# Neural-network predictions

We ran ML-r2SCAN+rVV10 on amorphous Si65H22Zr7La6 oxide (remark: a learned potential made the glass) and found that its formation energy is -2.90 eV/atom.

When GaV3N (Pm-3m) is calculated with ML-HSE06, the estimated energy gap is 0.00 eV.

We ran ML-r2SCAN and r2SCAN+rVV10 on Mn2Zr3Se8 (C2/m) and found that its static relative permittivity is 28.8.

When H in an interstitial position in In2BaO4 (P2_1/c) is calculated with ML-HSE06 (remark: further charges may be stable), the (+/0) defect level above the top of the valence band is 2.69 eV.

We ran ML-r2SCAN on GaScZnS4 (Cmmm) and found that its E_f is -1.30 eV/atom.

We ran ML-HSE06 + spin-orbit coupling on a germanium/In0.375Al0.375Ga0.25As heterostructure, (001) orientation, at the in-plane lattice constant of GaSb (remark: this method failed a lab check) and found that its conduction band discontinuity ΔEc (positive if higher in In0.375Al0.375Ga0.25As) is 0.38 eV.

We ran ML-HSE06 on Pd3CrV2Sr3O12F3 (Cc) and found that its estimated energy gap is 2.20 eV.

We ran ML-r2SCAN+rVV10 with HSE06 band edges on H in an interstitial position in Ag2BaGeSe4 (I222) (remark: further charges may be stable) and found that its acceptor ionization energy (0/-) is 0.06 eV.

When the (111) face of Ag4MnIr3 (P4/mmm) is calculated with ML-r2SCAN, the electron work function is 4.64 eV.

We ran ML-r2SCAN on a learned potential's paths on vacancy-mediated La self-diffusion in CeLaAsO2 (I4mm) (ion charge: 3, path: the easiest) and found that its migration energy is 2.49 eV.

When ULa6O12 (R-3) is calculated with ML-r2SCAN, the estimated energy gap is 2.32 eV.

When Mn4Ta2Ca27O24 (P3_1) is calculated with ML-r2SCAN+rVV10, the E_f is -2.68 eV/atom.

When AlErLaC2 (P-4) is calculated with ML-r2SCAN, the E_f is -0.35 eV/atom.

When O vacancy in Na3Ca2RuO6 (C2/m) is calculated with ML-HSE06 (remark: further charges may be stable), the (+/0) defect level above the top of the valence band is 2.14 eV.

We ran ML-r2SCAN+rVV10 on non-crystalline Fe42Ta14Se44 (remark: a learned potential made the glass) and found that its formation energy is -0.34 eV/atom.

We ran ML-r2SCAN on GaTiYGe2N6 (Pnma) and found that its shear modulus G is 89 GPa.

When Ba3Hf2S7 (I4/mmm) is calculated with ML-HSE06, the estimated energy gap is 1.47 eV.

We ran ML-r2SCAN+rVV10 on the (0001) face of Lu2S3 (lutetium sulfide) (R-3m) and found that its ionization potential is 7.32 eV.

We ran ML-r2SCAN+D3 on non-crystalline Ge36Sb8Se56 (remark: a learned potential made the glass) and found that its estimated band gap Eg excluding band-tail states is 1.55 eV.

When Au5In2Ga (P1) is calculated with ML-r2SCAN, the E_f is -0.13 eV/atom.

We ran ML-r2SCAN+rVV10 on the (001) face of GeSe2S (P4/mmm) and found that its electron work function is 5.15 eV.

We ran ML-r2SCAN+rVV10 on non-crystalline (TiO2)0.762(Ta2O5)0.107(Nb2O5)0.083(SiO2)0.048 (remark: a learned potential made the glass) and found that its mass density (ρ) is 4.80 g/cm^3.

When a copper germanium selenide (010) [Cc]/silver aluminum telluride (110) [I-42d] junction is calculated with ML-r2SCAN+rVV10 with HSE06 band edges, the valence band discontinuity ΔEv (positive if higher in Cu2GeSe3) is 0.45 eV.

We ran ML-r2SCAN on ZnPd5 (C2/m) and found that its plasma frequency is 4.97 eV.